Approximate values from a learned model for known or invented materials

Calculations on Al2SiSe in I-42d with ML-r2SCAN shifted to the HSE06 gap yield a refractive index extrapolated to infinite wavelength of 2.96. With ML-r2SCAN shifted to the HSE06 gap + spin-orbit coupling, we obtain for Cs2KIrF6 in No. 225 a refractive index extrapolated to infinite wavelength of 1.568. With ML-r2SCAN+U shifted to the HSE06 gap, we obtain for La2TiZrO6 in No. 14 a refractive index extrapolated to infinite wavelength of 2.30. With ML-r2SCAN shifted to the HSE06 gap, we obtain for Ca10Pr3Nd3Br2O24 in P63 a refractive index extrapolated to infinite wavelength of 1.91.